formula  space group  case  method  remark  result
Sr3(BO3)P  P63/mmc  Ge on P's site  ML-r²SCAN with HSE06 band edges  further charges may be stable  ε(-/0) − Ev 1.48 eV
Rb4TeO5  P-1  -  ML-r²SCAN  -  mh* 16.4 m_0
AlSiP3  Pnma  -  ML-r²SCAN  -  low-frequency dielectric constant 16.8
Sr3Sc2Te6  P1  -  ML-r²SCAN+rVV10  -  bulk elastic modulus 35.1 GPa
Li2Al2CrSbO8  Cm  -  ML-r²SCAN+U+rVV10  -  formation energy from the elements -2.62 eV per atom
TiSnO3  R3m  -  ML-r²SCANh  -  low-frequency dielectric constant 66
Ba3ZrNb4O15  P4bm  -  ML-r²SCAN  -  electron effective mass m* 1.09 m_0
Al  Fm-3m  dilute Tc dopant  ML-r²SCAN  -  heat of solution with respect to the pure elemental solute -1.37 eV
CsSb(AsO4)2  P-3  -  ML-r²SCAN and HSE06  -  high-frequency dielectric constant ε∞ 2.76
Ba2Pd5Cu5  Pmmm  -  ML-r²SCAN  -  formation energy from the elements -0.31 eV per atom
Zn2SnO4  C2/m  neutral O vacancy, O-rich  ML-r²SCAN  -  formation enthalpy 4.02 eV
stack with a mixed oxide of titanium (75%) and cerium (25%) between amorphous SiO2 and amorphous HfO2  -  -  ML-r²SCAN  a learned potential made the glass; this method failed a lab check; the HfO2 is largely crystalline  threshold-voltage change (ΔVTH) -0.299 V
ErHfCr6Ni2Ge7  Cm  -  ML-r²SCAN  -  plasma frequency 1.34 eV
bilayer Ba(OH)2  -  -  ML-r²SCAN+rVV10  this method failed a lab check  work of separation W_sep 0.468 J/m²
BaVZnAsO7  P2_1/c  -  ML-r²SCANh  -  high-frequency dielectric constant ε∞ 3.40
NaSbS2  C2/c  C replacing Sb (CSb)  ML-r²SCAN with HSE06 band edges  further charges may be stable  ε(-/0) − Ev 0.23 eV
Ag5Te4  I4/m  -  ML-r²SCAN  -  bulk elastic modulus 44.0 GPa
NaTmS2  R-3m  at 300 K  ML-r²SCAN+rVV10  -  isotopically pure κph 5.2 W/m·K
AlBaMgZrOx glass (Al:Ba:Mg:Zr = 60:25:9:6)  -  -  ML-r²SCAN  a learned potential made the glass  static relative permittivity 10.8
Y4Mg3Bi(0001) slab  R-3m  -  ML-r²SCAN  -  vacuum work function 3.26 eV
F-43m CuCl (110) with a Fm-3m HfN (100) overlayer  -  -  ML-r²SCAN+rVV10  this method failed a lab check  W_sep 1.49 J/m²
P63/mmc RhTe(10-10) on Pbam Ru5Si3(010)  -  -  ML-r²SCAN+rVV10  this method failed a lab check  W_sep 2.35 J/m²
Zr8PRu4N(001) slab  Pm  -  ML-r²SCAN  -  surface energy σ 1.87 J/m²
Hf-Si-O-N glass (cation ratio Hf:Si = 56:44, N/(N+O) = 0.2)  -  -  ML-r²SCAN+rVV10  a learned potential made the glass  elastic modulus 126 GPa
amorphous Hf79Zn13Nb8 oxide  -  -  ML-r²SCAN+rVV10  a learned potential made the glass  dens. 8.78 g/cm^3
GdMg3N3  P6_3/mmc  -  ML-HSE06  -  estimated energy gap 2.52 eV
Ge–Sb–S glass (22 at.% Ge, 23 at.% Sb and 55 at.% S)  -  -  ML-r²SCAN with HSE06's shift  a learned potential made the glass; this method failed a lab check  estimated optical band gap Eg from the Tauc plot 1.36 eV
Al0.0625Ga0.9375As0.5P0.5/Cd0.25Mg0.75S on GaAs(001)  -  -  ML-HSE06 + spin-orbit coupling  this method failed a lab check  VBM of the first layer relative to the second layer 2.04 eV
SrAl2Ge2O8  P-3  -  ML-r²SCAN  -  low-frequency dielectric constant 6.8
CdS (0001)–ScRu interface  -  -  ML-r²SCAN  -  specific interface energy γi -1.18 J/m²
Tl4SiO4  I-4  -  ML-r²SCAN+rVV10  -  bulk elastic modulus 25.3 GPa
Fm-3m LiCl(100) on Pm-3m BaSnO3(100), fit 2  -  -  ML-r²SCAN+rVV10 with HSE06 band edges  -  VBM of the film relative to the substrate -0.24 eV